ML estimates for possibly hypothetical materials

compound; space group; case; method; remark; result
Al2Ba3Pt5Yb5; Pm; (001) slab; ML-r2SCAN; -; work function φ 2.23 eV
C6H4N2O10Zn; C2/c; (110) slab, from the bulk band edges; ML-HSE06; -; valence band maximum below the vacuum level 7.94 eV
CoPdSi; Cmcm; -; ML-r2SCAN; -; ΔHf -0.38 eV atom⁻¹
NaS3Y4; R-3m; (01-18) slab; ML-PBEsol; -; work function φ 2.72 eV
film of Cd (0001) on InTaO4 (−111); -; -; ML-r2SCAN+rVV10 with HSE06 band edges; -; Schottky barrier height for electrons 1.79 eV
La0.5Y0.5ScO3/SrSnO3 on K0.5Ag0.5TaO3(001); -; -; an ML model of a dielectric-dependent hybrid with spin–orbit coupling; this method failed a lab check; conduction band offset Ec(SrSnO3) − Ec(La0.5Y0.5ScO3) -2.56 eV
Sr6ZrO8; Fm-3m; La on Sr's site, in the growth that favours it most; ML-r2SCAN with HSE06 band edges; further charges may be stable; midgap formation energy -1.48 eV
Sr2Ta4Ag2As2O19; P-1; -; ML-r2SCAN; -; electron effective mass 2.48 mₑ
amorphous silicon aluminum germanium oxide (Si0.61Al0.26Ge0.13O1.87); -; -; ML-r2SCAN with HSE06's shift; "a learned potential made the glass; this method failed a lab check"; predicted Tauc band gap 5.70 eV
amorphous silicon yttrium oxide (Si0.7Y0.3O1.85); -; -; ML-r2SCAN; a learned potential made the glass; predicted energy gap including band tails 4.73 eV
Ag4Br8K3Rb; Cmc21; -; ML-r2SCAN+rVV10; -; ΔHf -1.19 eV atom⁻¹
orthorhombic Sb2Se3 (101) deposited on cubic CdTe (110); -; -; ML-r2SCAN+rVV10 with HSE06 band edges; -; valence band offset Ev(Sb2Se3) − Ev(CdTe) -0.44 eV